* Rh$_{18}$Pd$_{2}$Mn$_{3}$Ta (P2): ML-r2SCAN plasma frequency 3.18 eV
* CuIrTe4 (P21/c): ML-r2SCAN plasma frequency 1.93 eV
* V4In2S9O3 (P-42m): ML-r2SCAN plasma frequency 0.75 eV
* SrZnSi (Pnma): ML-r2SCAN plasma frequency 1.64 eV